amorphous Si42Ga31Sr27 oxide / ML-r2SCAN meta-GGA (remark: a learned potential made the glass) / estimated energy gap including band tails: 3.96 eV
glassy Si-Sc-O-N (cation ratio Si:Sc = 89:11, N/(N+O) = 0.09) / ML-HSE06 hybrid DFT (remark: a learned potential made the glass) / estimated energy gap including band tails: 4.99 eV
glassy Si-Al-O-N (cation ratio Si:Al = 81:19, N/(N+O) = 0.37) / ML-r2SCAN meta-GGA (remark: a learned potential made the glass) / estimated energy gap including band tails: 3.76 eV
glassy Ge–Si–Sb–Se (17 at.% Ge, 53 at.% Si, 18 at.% Sb and 12 at.% Se) / ML-r2SCAN+D3 (remark: a learned potential made the glass) / estimated Eg (without band tails): 1.38 eV
glassy MgAlSiOx (Mg:Al:Si = 48:31:21) / ML-r2SCAN meta-GGA (remark: a learned potential made the glass) / estimated energy gap including band tails: 3.96 eV
amorphous As26Te74 / ML-r2SCAN+D3 (remark: a learned potential made the glass) / estimated Eg (without band tails): 0.91 eV
glassy Al-Si-Y-O-N (cation ratio Al:Si:Y = 70:20:10, N/(N+O) = 0.35) / ML-HSE06 hybrid DFT (remark: a learned potential made the glass) / estimated energy gap including band tails: 4.13 eV
glassy SiMgTaOx (Si:Mg:Ta = 87:10:3) / ML-HSE06 hybrid DFT (remark: a learned potential made the glass) / estimated energy gap including band tails: 5.60 eV
glassy Ga–As–Te–Se–S (11 at.% Ga, 41 at.% As, 12 at.% Te, 9 at.% Se and 27 at.% S) / ML-HSE06 hybrid DFT (remark: a learned potential made the glass) / estimated Eg (without band tails): 1.87 eV
glassy SiTiScOx (Si:Ti:Sc = 77:13:10) / ML-HSE06 hybrid DFT (remark: a learned potential made the glass) / estimated energy gap including band tails: 4.90 eV
amorphous As13Sb28Se59 / ML-HSE06 hybrid DFT (remark: a learned potential made the glass) / estimated Eg (without band tails): 1.86 eV
amorphous Al63Ta29Si8 oxide / ML-r2SCAN meta-GGA (remark: a learned potential made the glass) / estimated energy gap including band tails: 3.88 eV
glassy Si-Sr-Mg-O-N (cation ratio Si:Sr:Mg = 45:41:14, N/(N+O) = 0.23) / ML-r2SCAN meta-GGA (remark: a learned potential made the glass) / estimated energy gap including band tails: 3.00 eV
glassy Ge–As–Te–Se (9 at.% Ge, 3 at.% As, 29 at.% Te and 59 at.% Se) / ML-HSE06 hybrid DFT (remark: a learned potential made the glass) / estimated Eg (without band tails): 1.73 eV
glassy SiYMgOx (Si:Y:Mg = 44:32:24) / ML-r2SCAN meta-GGA (remark: a learned potential made the glass) / estimated energy gap including band tails: 4.52 eV
amorphous Ge18S82 / ML-r2SCAN+D3 (remark: a learned potential made the glass) / estimated Eg (without band tails): 2.47 eV
amorphous Ge22Sb3Se75 / ML-r2SCAN+D3 (remark: a learned potential made the glass) / estimated Eg (without band tails): 1.73 eV
glassy SiAlTiOx (Si:Al:Ti = 82:10:8) / ML-r2SCAN meta-GGA (remark: a learned potential made the glass) / estimated energy gap including band tails: 3.55 eV
glassy YSiMgOx (Y:Si:Mg = 56:27:17) / ML-HSE06 hybrid DFT (remark: a learned potential made the glass) / estimated energy gap including band tails: 5.32 eV
glassy AlScSiOx (Al:Sc:Si = 60:22:18) / ML-HSE06 hybrid DFT (remark: a learned potential made the glass) / estimated energy gap including band tails: 5.48 eV
amorphous Ga10Si7S60Se23 / ML-HSE06 hybrid DFT (remark: a learned potential made the glass) / estimated Eg (without band tails): 2.36 eV
glassy Ga–Si–Se–S (10 at.% Ga, 10 at.% Si, 48 at.% Se and 32 at.% S) / ML-HSE06 hybrid DFT (remark: a learned potential made the glass) / estimated Eg (without band tails): 2.28 eV
amorphous Al52Ta28Si20 oxide / ML-r2SCAN meta-GGA (remark: a learned potential made the glass) / estimated energy gap including band tails: 3.84 eV
glassy AlMgTaSrOx (Al:Mg:Ta:Sr = 38:33:24:5) / ML-HSE06 hybrid DFT (remark: a learned potential made the glass) / estimated energy gap including band tails: 5.14 eV